Estimated by a model fitted to DFT

With estimated r2SCAN+rVV10, we obtain for cubic FeNi3(111)/hexagonal ZrB2(0001) a work of separation of 5.04 J/m².
With estimated r2SCAN+rVV10, we obtain for Pm-3n Mo3Ga(110) on P-421m BaSe3(001) (remark: this method failed a lab check: work of separation) a work of separation of 3 J/m².
With estimated r2SCAN+rVV10, we obtain for Cmcm Zr3AlN(001) on Pm-3n V3Sn(111) a work of separation of 3.98 J/m².
With estimated r2SCAN+rVV10, we obtain for cubic SrTl(111)/cubic SiGe(110) (remark: this method failed a lab check: work of separation) a work of separation of 1.73 J/m².
Calculations on TiAl(101) bonded to Sr-terminated SrSnO3(010) with estimated r2SCAN+rVV10 (remark: this method failed a lab check: a work of adhesion's change between two substrates) yield a work of separation of 1.27 J/m².
With estimated r2SCAN+rVV10, we obtain for InSe(0001) [P6_3/mmc]/tetragonal Ba2SnO4(001) a work of separation of 0.32 J/m².
With estimated r2SCAN+rVV10, we obtain for Im-3m Nb(110) on Fm-3m Ba2MgWO6(110) (remark: this method failed a lab check: work of separation) a work of separation of 1.89 J/m².
With estimated r2SCAN+rVV10, we obtain for Ca(111) on VN(110) (rock salt structure) (remark: this method has passed no lab check, and failed one on pairs that react) a work of separation of 2.64 J/m².
Calculations on Pm-3n Nb3Te(110) on Fm-3m Cs2SnCl6(100) with estimated r2SCAN+rVV10 (remark: this method failed a lab check: work of separation) yield a work of separation of 0.59 J/m².
With estimated r2SCAN+rVV10, we obtain for Pnma SrZrO3(010) on P-4m2 AlGaAs2(100) [zincblende (110)] a work of separation of 1.27 J/m².
Calculations on tetragonal Nb5Se4(100)/rhombohedral MgCN2(01-12) with estimated r2SCAN+rVV10 (remark: this method failed a lab check: work of separation) yield a work of separation of 0.18 J/m².
Calculations on Fm-3m Cu(110) on Cc Cu2SiS3(010) with estimated r2SCAN+rVV10 (remark: this method failed a lab check: work of separation) yield a work of separation of 1.7 J/m².
Calculations on CuZn(110) on RuO2(110) (rutile structure) with estimated r2SCAN+rVV10 (remark: this method has passed no lab check, and failed one on pairs that react) yield a work of separation of 2.01 J/m².
With estimated r2SCAN+rVV10, we obtain for body-centered cubic K(100)/rhombohedral Bi2Se3(0001) (remark: this method failed a lab check: work of separation) a work of separation of 0.79 J/m².
With estimated r2SCAN+rVV10, we obtain for MgCu2-type HfMo2(110)/CsCl-type PrMg(100) a work of separation of 3.14 J/m².
With estimated r2SCAN+rVV10, we obtain for face-centered cubic Al(100)/Chevrel-phase Mo3Te4(11-20) a work of separation of 0.72 J/m².
Calculations on monoclinic Ba3As14(010)/cubic RbBr(100) with estimated r2SCAN+rVV10 yield a work of separation of 0.18 J/m².
Calculations on cubic ZrN(100)/cubic Rb2TeCl6(100) with estimated r2SCAN+rVV10 (remark: this method failed a lab check: work of separation) yield a work of separation of 0.43 J/m².
Calculations on Al(001) bonded to NbO(110) with estimated r2SCAN+rVV10 (remark: this method has passed no lab check, and failed one on pairs that react) yield a work of separation of 2.81 J/m².
With estimated r2SCAN+rVV10, we obtain for Mo(110) bonded to C54-structured TiSi2(001) (remark: this method has passed no lab check, and failed one on pairs that react) a work of separation of 4.49 J/m².
With estimated r2SCAN+rVV10, we obtain for tetragonal BaTiO3(110)/tetragonal InGaP2(001) [zincblende (100)] a work of separation of 1.05 J/m².
Calculations on Fe(110) on MgO(001) (rock salt structure) with estimated r2SCAN+rVV10 (remark: this method failed a lab check: a work of adhesion's change between two substrates) yield a work of separation of 1.21 J/m².
With estimated r2SCAN+rVV10, we obtain for hexagonal Ta4AlC3(0001)/rhombohedral KPrTe2(10-14) (remark: this method failed a lab check: work of separation) a work of separation of 1.34 J/m².
With estimated r2SCAN+rVV10, we obtain for tetragonal CuInSe2(101)/rhombohedral SrCN2(11-20) a work of separation of 1.1 J/m².